Formula; Space group; Case; Method; Remark; Result
Y6BiSe5; C2/m; -; ML-r2SCAN; -; modulus of rigidity (G) 38.9 GPa
P63/mmc Zr2InN (0001) contact on R-3m Sr2NBr (10-14); -; -; ML-r2SCAN+rVV10 with HSE06 band edges; this method failed a lab check; electron injection barrier 0.55 eV
Co (0001) bonded to ZnF2 (100); -; -; ML-r2SCAN+rVV10 with HSE06 band edges; -; electron injection barrier 1.90 eV
a-Al0.8Hf0.2O1.6 gate dielectric on 3C-SiC; -; -; ML-r2SCAN with hybrid band edges; "a learned potential made the glass; this method failed a lab check"; barrier height for electrons going from 3C-SiC to Al0.8Hf0.2O1.6 2.54 eV
Sc5SbTe4; Immm; -; ML-PBEsol; -; predicted band-gap energy 0.00 eV
Sn3OBr; R3c; -; ML-r2SCAN; -; predicted band-gap energy 0.00 eV
Cr (110) bonded to TaB (111); -; -; ML-r2SCAN+rVV10; this method failed a lab check; separation work 4.59 J/m2
Rb2LaNpTe4; P2/m; migration of the neptunium interstitial, ion charge: 1, path: the easiest; ML-r2SCAN+rVV10 on a learned potential's paths; -; migration energy ΔEm 1.06 eV
La2Rh3IrP4; P-4m2; -; ML-r2SCAN; -; predicted band-gap energy 0.00 eV
Bi4Te2Pd7Pt; C2/m; -; ML-r2SCAN; -; K0 89 GPa
TbPd4Au; F-43m; (110) surface; ML-r2SCAN; -; vacuum work function 4.27 eV
amorphous S59Sr41 oxynitride with 12% N; -; -; an ML model of a learned potential; -; density 3.72 g/cc
V2Cr2H; R3m; -; ML-r2SCAN; -; enthalpy of formation -0.01 eV/atom
CP2S6 (2L); -; -; ML-r2SCAN+rVV10; this method failed a lab check; work of adhesion (Wad) 0.232 J/m2
strontium titanium trioxide (SrTiO3); Amm2; neutral vacant oxygen site, O-rich regime; ML-r2SCAN; -; defect formation energy 5.34 eV
LaAl3Te6; Cc; tellurium-on-lanthanum antisite, in the growth regime where the defect forms most readily; ML-r2SCAN+rVV10 with HSE06 band edges; further charges may be stable; formation energy ΔEf with the Fermi level at the center of the bandgap 0.92 eV